YbZn₂S₂ (P-3m1, #164) by ML-r2SCAN meta-GGA → plasma energy 1.15 eV
SSn6Bi2 (C2/m) by ML-r2SCAN+rVV10 → plasma energy 3.12 eV
ThV₂Fe₃P₃ (R-3m, #166) by ML-r2SCAN meta-GGA → plasma energy 1.93 eV
Mg2TiNbSn3Ir2 (P-4) by ML-r2SCAN meta-GGA → plasma energy 1.83 eV
Ca₂Pt₅Cu₅ (Pmmm, #47) by ML-r2SCAN meta-GGA → plasma energy 4.58 eV
Ti4Ir5Zn (P4/mmm) by ML-r2SCAN meta-GGA → plasma energy 4.63 eV
La₅ReSi₂ (I4/mcm, #140) by ML-r2SCAN meta-GGA → plasma energy 1.97 eV
NaTl4Sn4 (P-3m1) by ML-r2SCAN meta-GGA → Drude plasma frequency calculated with r2SCAN 4.85 eV
VNi₄Al (C2/m, #12) by ML-r2SCAN meta-GGA → plasma energy 3.45 eV
CaAg₂Ga₄ (C2/m, #12) by ML-r2SCAN meta-GGA → plasma energy 5.29 eV
Ca₂AuSi₃ (P6/mmm, #191) by ML-r2SCAN meta-GGA → plasma energy 2.75 eV
MnTc3B3RuRh2 (I4/m) by ML-r2SCAN meta-GGA → plasma energy 2.71 eV
YMg₃Pd₂Rh₂ (Cmme, #67) by ML-r2SCAN meta-GGA → plasma energy 4.31 eV
PdSb2Se6 (C2/m) by ML-r2SCAN+rVV10 → plasma energy 1.87 eV
Au₆Zn₆Bi (Immm, #71) by ML-r2SCAN meta-GGA → plasma energy 5.33 eV
Y2PdIn3 (Pmm2) by ML-r2SCAN meta-GGA → Drude plasma frequency calculated with r2SCAN 4.18 eV